Q: What does ML-r²SCAN give for a neutral aluminum vacancy (V$_\text{Al}$) in Al1 Ca2 Te1 (space group Cmcm) (under aluminum-rich conditions)?
A: The formation energy is 1.5 eV.

Task: estimate the ML-r2SCAN+rVV10 with HSE06 band edges result for F-43m CdSe(100) on Pm-3m RbCaF3(100).
Answer: valence-band edge of the film above that of the substrate 4.0 eV

Task: estimate the ML-r²SCAN result for Cd1 H1 Sb1 Sr1 (space group P3m1).
Answer: hole effective mass 0.4 mₑ

Task: estimate the ML-r2SCAN+rVV10 with HSE06 band edges result for monolayer PbI2 on Cr(110) (remark: this method failed a lab check).
Answer: n-SBH 1.0 eV

Task: estimate the ML-r²SCAN result for the (110) surface of monoclinic lanthanum phosphate (from the bulk band edges).
Answer: ionization energy 7.5 eV

Task: estimate the ML-r²SCAN result for Ag1 Cs1 K1 O4 P1 (space group Pnma).
Answer: modulus of rigidity 15 GPa

Q: What does ML-r²SCAN give for Dy1 Gd1 Zn2 (space group P$\bar{4}$)?
A: The E$_{f}$ is -0.4 eV per atom.

Task: estimate the ML-HSE result for Cs1 N4 Ta1 W1 (space group P6$_{3}$).
Answer: estimated energy gap 3.0 eV

Q: What does ML-r2SCAN+rVV10 give for amorphous Bi31Zr25Te23Co21 oxide (remark: a learned potential made the glass)?
A: The energy of formation ΔE$_{f}$ is -2.0 eV per atom.

Q: What does ML-r2SCAN with HSE06 band edges give for WGe$_{2}$ on top of AlGaSb$_{2}$(110) (remark: this method failed a lab check)?
A: The n-SBH is 0.4 eV.

Task: estimate the ML-r2SCAN+U+rVV10 on a learned potential's paths result for Cl migration by the vacancy mechanism in FeZrCl6 (space group C2/c) (charge: -1, path: the easiest).
Answer: activation energy for migration 0.7 eV

Task: estimate the ML-r²SCAN result for the (10$\bar{1}$0) surface of Sn2 Y1 (space group P6/mmm).
Answer: work function 4.3 eV

Task: estimate the ML-r2SCAN+rVV10 with HSE06 band edges result for ML α-In$_{2}$Se$_{3}$ (tetrahedral In down) contacted by RhTe$_{2}$ (remark: this method failed a lab check).
Answer: n-SBH 1.0 eV

Q: What does ML-r2SCAN+rVV10 with HSE06 band edges give for Sb(0001) on top of CaF$_{2}$(110)?
A: The n-SBH is 5.3 eV.

Task: estimate the ML-HSE06, on the structure from r2SCAN+rVV10 result for Li1 S5 Sr2 U1 (space group Cmc2$_{1}$).
Answer: electronic contribution to the relative permittivity at the HSE06 level 5.4

Q: What does ML-r²SCAN give for a dilute Mn solute in Pd (space group Fm-3m)?
A: The solution energy referenced to the solute's elemental chemical potential is -1.6 eV.

Q: What does ML-r2SCAN+rVV10 give for amorphous Ni45Si29Al26 oxide (remark: a learned potential made the glass)?
A: The Young modulus is 98 GPa.

Q: What does ML-r2SCAN+rVV10 give for Cd2 Cu2 Pb3 Sb4 (space group Cm) (remark: without LO-TO splitting)?
A: The highest-frequency Γ mode without LO–TO splitting is 175 1/cm.

Q: What does ML-r2SCAN+rVV10 with HSE06 band edges give for the BeTe(110)/Sc$_{2}$O$_{3}$(100) heterojunction?
A: The valence-band edge of the film above that of the substrate is 3.4 eV.

Task: estimate the ML-r2SCAN+rVV10 result for ML ZrS$_{2}$ contacted by PtTe.
Answer: energy per unit area to separate the interface into unrelaxed slabs 0.3 J m⁻²

Q: What does ML-r2SCAN+rVV10 with HSE06 band edges give for a selenium vacancy (V$_\text{Se}$) in Al2 Po1 Se2 (space group I4$_{1}$md) (under the most favorable growth conditions for the defect) (remark: further charges may be stable)?
A: The defect formation energy with E$_{F}$ halfway between the VBM and CBM is 1.9 eV.

Task: estimate the ML-r²SCAN result for Ge2SiSe6 (space group C2/c) (at 300 K).
Answer: phonon thermal conductivity of the isotopically pure crystal 1.0 W/mK

Q: What does ML-r²SCAN give for the (110) surface of Al1 Br3 In1 (space group P2$_{1}$/c)?
A: The ionization energy is 6.1 eV.

Q: What does ML-r²SCAN give for B7 Re1 Y3 (space group C2)?
A: The modulus of rigidity is 138 GPa.